# Output of a DFT surrogate for materials that may not exist

Compound, Space group, Theory, Remark, Estimated VBM–CBM gap [eV]
Gd2GeSe12Th4, Pm, ML-G0W0 with spin-orbit coupling, -, 1.69
Nb8Ni4S3Te21, Pm, ML-HSE06, -, 0.00
O6Sr2ThTi, R-3, ML-HSE06, -, 4.70
C17H13CuN3O6, C2, ML-HSE06, -, 3.58
Ag3AsSe3, Pna2_1, ML-HSE06, -, 1.66
Ga3MoO6, R-3, ML-HSE06, -, 2.49
Fe2MnIn, Pmmn, ML-HSE06, -, 0.00
Cs2F9Nb3, C2/m, ML-DD-r2SCANH with spin-orbit coupling, -, 3.76
TbScO3, Pnma, ML-HSE06, 4f levels left out, 6.43
F7OV2, Cm, ML-HSE06, -, 3.38
B4BeBi2Mg3O13, C2/c, ML-HSE06, -, 4.65
Sr3SiO5 (strontium oxyorthosilicate), I4/mcm, ML-HSE06, -, 5.46
I4K3Tl, Ama2, ML-HSE06, -, 3.87
Ca2F6Pd, P4_2/mnm, ML-HSE06, -, 4.42
C18H18N4O10S2, P-1, ML-HSE06, -, 3.19
Cu2Mn3O22P4Zn6, I4/mmm, ML-HSE06, -, 2.50